A fitted model's guesses.

We ran an ML model of a dielectric-dependent hybrid + spin-orbit coupling on the β-Ga$_{1.25}$Al$_{0.75}$O$_{3}$–β-AlGaO$_{3}$ heterointerface, strained to β-Ga$_{2}$O$_{3}$ (010) (remark: this method failed a lab check) and found that its electron barrier from the first layer into the second is 0.31 eV.
When N on O's site in CaAl2Sn2O8 (space group P-1) is calculated with ML-HSE06 (remark: further charges may be stable), the transition level above valence band (0/-1) is 2.68 eV.
When Fm-3m Ag(100) on Cmcm Sr2Ta2O7(010) is calculated with ML-r2SCAN+rVV10 with HSE06 band edges (remark: this method failed a lab check), the electron barrier is 0.39 eV.
When Si-C-N glass (25 at.% C and 6 at.% N, balance Si, density 2.439 g/cm³) is calculated with ML-r2SCAN+rVV10 (remark: a learned potential made the glass), the Young's modulus is 156 GPa.
When the (012) face of Li$_{2}$ScSbTe$_{4}$ (space group P2/m, No. 10) is calculated with ML-r2SCAN+rVV10, the ionization energy is 4.92 eV.
We ran ML-r2SCAN+rVV10 on bilayer Ni(OH)$_{2}$ (remark: this method failed a lab check) and found that its work of separation is 0.643 J/m².
When K$_{2}$Zn$_{2}$C$_{2}$O$_{7}$ (space group Ama2, No. 40) is calculated with ML-r2SCAN+rVV10, the predicted band gap is 4.14 eV.
When Rb$_{2}$AlOHF$_{5}$ (space group P2, No. 3) is calculated with ML-r2SCAN+rVV10, the predicted band gap is 5.55 eV.
We ran ML-r2SCAN on the (100) face of titanium tantalum vanadium oxide (TiTaVO$_{7}$) (space group P2$_{1}$3, No. 198) and found that its ionization energy is 8.35 eV.
We ran ML-HSE06 + spin-orbit coupling on the Ga$_{0.1875}$In$_{0.8125}$P–GaP$_{0.25}$As$_{0.75}$ heterointerface, strained to AlP (001) (remark: this method failed a lab check) and found that its hole barrier from the first layer into the second is -0.22 eV.
When Ta$_{0.83}$Al$_{0.12}$Zr$_{0.05}$O$_{2.35}$ glass is calculated with ML-r2SCAN+rVV10 (remark: a learned potential made the glass), the density is 7.04 g/cm³.
When Fm-3m LiBr(110) on R-3c Al2O3(0001) is calculated with ML-r2SCAN+rVV10 with HSE06 band edges, the valence offset (film less substrate) is 1.33 eV.